{"compound": "RhMnLiO4(100)", "space_group": "P4_122, tetragonal", "method": "ML-r2SCAN+U+rVV10", "ionization potential [eV]": 5.14}
{"compound": "ErAu/Ga2AsP(110) interface", "method": "ML-r2SCAN meta-GGA", "interfacial energy per unit area (γ_int) [J/m2]": -0.25}
{"compound": "Sn2CrF6", "space_group": "C2/c, monoclinic", "method": "ML-HSE06 hybrid DFT", "electronic dielectric constant": 2.90}
{"compound": "LaMgFe2Al7", "space_group": "Pbam", "system": "(201) surface", "method": "ML-r2SCAN meta-GGA", "γ_surf [J/m2]": 1.39}
{"compound": "AlMg2AgTe4", "space_group": "P1, triclinic", "method": "ML-r2SCAN meta-GGA", "predicted band gap [eV]": 2.35}
{"compound": "Be2GeTe3", "space_group": "R3m, rhombohedral", "method": "ML-r2SCAN+rVV10", "effective mass of holes [m₀]": 0.37}
{"compound": "Zn3SrGe2", "space_group": "C2/m, monoclinic", "method": "ML-r2SCAN meta-GGA", "predicted band gap [eV]": 0.00}
{"compound": "InSr3Te3As5(100)", "space_group": "Aem2, orthorhombic", "method": "ML-r2SCAN+rVV10", "ionization potential [eV]": 4.36}
{"compound": "CrMgGd2RbS8", "space_group": "Imma, orthorhombic", "method": "ML-HSE06 hybrid DFT", "electronic dielectric constant": 5.85}
{"compound": "rutile-type SiO2(110)–K(110) interface", "method": "ML-r2SCAN+rVV10", "remark": "this method failed a lab check", "interfacial cleavage energy [J/m2]": 1.00}
{"compound": "BiNa2Rb4Sb", "space_group": "P-6m2, hexagonal", "method": "ML-HSE06 hybrid DFT", "predicted band gap [eV]": 0.51}
{"compound": "ZrMnO4", "space_group": "I4_1md, tetragonal", "method": "ML-HSE06 hybrid DFT", "predicted band gap [eV]": 2.57}
{"compound": "Ni2Ta3Ti", "space_group": "Fmm2, orthorhombic", "method": "ML-r2SCAN meta-GGA", "enthalpy of formation [eV atom⁻¹]": -0.20}
{"compound": "Cs2SbBr5", "space_group": "Pnma", "method": "ML-r2SCAN+rVV10", "enthalpy of formation [eV atom⁻¹]": -1.45}
{"compound": "ScBTeO6", "space_group": "P-1, triclinic", "method": "ML-r2SCAN meta-GGA", "shear modulus μ [GPa]": 85}
{"compound": "Fe3ZrY2(10-11)", "space_group": "R-3m, rhombohedral", "method": "ML-r2SCAN+rVV10", "E_vac − E_F [eV]": 2.90}
{"compound": "amorphous 70TiO2·30HfO2", "method": "ML-r2SCAN+rVV10", "remark": "a learned potential made the glass", "mass density (ρ) [g/cm3]": 5.72}
{"compound": "Hf3Os on amorphous ZrO2", "method": "ML-r2SCAN meta-GGA", "remark": "a learned potential made the glass", "work of separation with slabs frozen at the interface geometry [J/m2]": 4.15}
{"compound": "MgAs2", "space_group": "C2/c, monoclinic", "system": "Al substituting for As", "method": "ML-r2SCAN+rVV10 with HSE06 band edges", "remark": "further charges may be stable", "(0/1-) CTL above the VBM [eV]": 0.62}
{"compound": "InP/HgxCd1−xS (x = 0.0625) interface grown on ZnSe0.5625Te0.4375(001)", "method": "ML-HSE06 + spin-orbit coupling", "remark": "this method failed a lab check", "E_v(InP) - E_v(Hg0.0625Cd0.9375S) [eV]": 0.86}
{"compound": "Nb(110)/PtS2 monolayer contact", "method": "ML-r2SCAN+rVV10 with HSE06 band edges", "remark": "this method failed a lab check", "electron injection barrier [eV]": 1.89}
{"compound": "MgMn6As", "space_group": "Pm-3, cubic", "method": "ML-r2SCAN meta-GGA", "plasma energy ħω_p [eV]": 2.29}
{"compound": "La2SbS5", "space_group": "Pbam, orthorhombic", "method": "ML-r2SCAN meta-GGA", "compression modulus [GPa]": 71}
{"compound": "IrSm3Ge2(013)", "space_group": "Pnma, orthorhombic", "method": "ML-r2SCAN meta-GGA", "γ_surf [J/m2]": 1.11}
{"compound": "amorphous Si67Al19Ta14 oxynitride with 30% N", "method": "ML-r2SCAN meta-GGA", "remark": "a learned potential made the glass", "formation energy per atom [eV atom⁻¹]": -2.29}
{"compound": "Mn2La3C6(11-22)", "space_group": "P-3m1, trigonal", "method": "ML-r2SCAN meta-GGA", "adsorption energy E_ads of F at the r2SCAN level [eV]": -2.79}
{"compound": "a-In23Si7Se70", "method": "ML-r2SCAN+rVV10", "remark": "a learned potential made the glass", "formation energy per atom [eV atom⁻¹]": -0.39}
{"compound": "amorphous Sn59Se28B13 oxide", "method": "ML-r2SCAN+rVV10", "remark": "a learned potential made the glass", "elastic modulus [GPa]": 79}
{"compound": "Rh3Fe deposited on a-HfO2", "method": "ML-r2SCAN meta-GGA", "remark": "a learned potential made the glass", "work of separation with slabs frozen at the interface geometry [J/m2]": 1.76}
{"compound": "MoBaSI3O3", "space_group": "P2_1/c, monoclinic", "system": "N substituting for O", "method": "ML-r2SCAN with HSE06 band edges", "remark": "further charges may be stable", "(1+/0) CTL above the VBM [eV]": 0.31}
{"compound": "CaxPb1−xHfO3 (x = 0.5)/K0.5Na0.5Ta0.75Nb0.25O3 interface grown on SrTiO3(001)", "method": "an ML model of a dielectric-dependent hybrid + spin-orbit coupling", "remark": "this method failed a lab check", "E_v(Ca0.5Pb0.5HfO3) - E_v(K0.5Na0.5Ta0.75Nb0.25O3) [eV]": 1.29}
{"compound": "rhombohedral IrF3(01-12) on top of cubic Cu(110)", "method": "ML-r2SCAN+rVV10", "remark": "this method failed a lab check", "work of separation (WoS) [J/m2]": 1.88}